Neural-network predictions for possibly hypothetical materials

With ML-HSE06, we obtain for Al<sub>7</sub>LuO<sub>44</sub>Te<sub>16</sub> [No. 1] a predicted band gap of 4.18 eV.
With ML-DD-RSH-CAM with spin-orbit coupling, we obtain for RbSr2NF2 [P-3m1] a predicted band gap of 3.41 eV.
With ML-HSE06, we obtain for FrGe<sub>6</sub>N<sub>8</sub>P<sub>2</sub>Ta [No. 4] a predicted band gap of 2.96 eV.
With ML-HSE06, we obtain for Fe<sub>2</sub>GeN<sub>4</sub>Zn [No. 24] a predicted band gap of 2.33 eV.
With ML-HSE06+D3, we obtain for Cs<sub>2</sub>GaInTe<sub>4</sub> [No. 9] a predicted band gap of 2.13 eV.
With ML-HSE06, we obtain for BiErGeO<sub>5</sub> [No. 61] (remark: 4f levels left out) a predicted band gap of 4.81 eV.
With ML-HSE06, we obtain for CuGdRaS<sub>3</sub> [No. 63] a predicted band gap of 2.22 eV.
Calculations on Ba<sub>3</sub>Bi<sub>5</sub>O<sub>12</sub> [No. 230] with ML-HSE06 yield a predicted band gap of 0.00 eV.